ML-r²SCAN+rVV10 with HSE06 band edges predicts that Fd-3m ScNi2(111) on R-3 ZnPtF6(01-12) (remark: this method failed a lab check) has an n-type Schottky barrier of 1.09 eV.
ML-r²SCAN+rVV10 with HSE06 band edges predicts that Fdd2 Y3Ge5(010) on Fm-3m SnTe(111) (remark: this method failed a lab check) has an n-type Schottky barrier of 0.24 eV.
ML-r²SCAN+rVV10 with HSE06 band edges predicts that Cmcm TiSi2(010) on R3c Ag3AsSe3(11-20) (remark: this method failed a lab check) has an n-type Schottky barrier of 0.89 eV.
ML-r²SCAN+rVV10 with HSE06 band edges gives Fm-3m CoSi2(111) on Fd-3m C(111), fit 3 (remark: this method failed a lab check) an n-type Schottky barrier of 4.41 eV.
ML-r²SCAN+rVV10 with HSE06 band edges gives cubic CoAl(110)/rock-salt PbPo(100) (remark: this method failed a lab check) an n-type Schottky barrier of -0.31 eV.
ML-r²SCAN+rVV10 with HSE06 band edges gives hexagonal Re(0001)/orthorhombic RuGa2(001) (remark: this method failed a lab check) an n-type Schottky barrier of 0.79 eV.
ML-r²SCAN+rVV10 with HSE06 band edges gives Pm-3n Nb3Ge(110) on Pnma SrZrO3(101) (remark: this method failed a lab check) an n-type Schottky barrier of 1.21 eV.
ML-r²SCAN+rVV10 with HSE06 band edges predicts that cubic Fe(110)/cubic PbTe(110), fit 2 (remark: this method failed a lab check) has an n-type Schottky barrier of -0.35 eV.